Estimated by a model fitted to DFT

We ran ML-r2SCAN on Hf_int^+2 in Y2O3 (Ia-3) (bixbyite) and found that its migration energy is 2.12 eV. We ran ML-r2SCAN on vacancy-mediated Ga_N (V_N partner) in TiN (rock-salt) and found that its hopping barrier for long-range diffusion is 3.57 eV. When Se(i) carrying total charge +1 in LaAlO3 (R-3c) (rhombohedral) is calculated with surrogate r2SCAN, the migration enthalpy is 1.48 eV. When Ga in interstitial configuration in charge state +1 in ZnSe (zinc-blende) is calculated with surrogate r2SCAN, the migration barrier is 0.91 eV. When O-site P with an adjacent O vacancy [-1] in rock-salt MgO is calculated with ML-r2SCAN, the long-range migration barrier is 4.94 eV. We ran surrogate DFT (r2SCAN) on vanadium interstitial migration in GeO₂ (P3₁21, #152) (α-quartz, q=0) and found that its migration barrier is 0.82 eV. When mobile interstitial Pt with charge +2 in BeO (P63mc) (wurtzite) is calculated with ML-estimated HSE06, the long-range migration barrier is 1.43 eV. When the 0 state of Se_O bound to a nearest-neighbour O vacancy in Al2O3 (corundum) is calculated with ML-predicted r2SCAN, the rate-limiting migration barrier is 4.75 eV. When Ga substituting Al and migrating via a Al vacancy with charge -3 in AlAs (F-43m) (zinc-blende) is calculated with surrogate HSE06, the long-range migration barrier is 2.04 eV. When the Hf interstitial with charge +1 in Ge (Fd-3m) (diamond-cubic) is calculated with estimated r2SCAN, the migration barrier is 1.86 eV. When vacancy-assisted Ba on Al sites (with V_Al) in Al (Fm-3m) (fcc) is calculated with ML-r2SCAN, the energy barrier for diffusion (excluding formation) is 1.42 eV. We ran ML-estimated HSE06 on interstitial Sb diffusion in TiO2 (P42/mnm) (rutile, charge +1) and found that its kinetic barrier to long-range diffusion is 1.09 eV. We ran ML-r2SCAN on diffusing Fe interstitials in charge state 0 in Y3Al5O12 (garnet) and found that its migration energy is 0.47 eV. When potassium migration by the vacancy mechanism in CoSi2 (Fm-3m) (fluorite-type, on Co's site, paired with a vacancy of Co) is calculated with estimated r2SCAN, the long-range migration barrier is 2.91 eV. We ran surrogate r2SCAN on Cu migration by the interstitial mechanism in SiC (F-43m) (3C, charge +2) and found that its migration enthalpy is 1.89 eV. We ran surrogate r2SCAN on vacancy-mediated Sn_Cd (V_Cd partner) with charge 0 in CdTe (zinc-blende) and found that its migration barrier is 1.46 eV.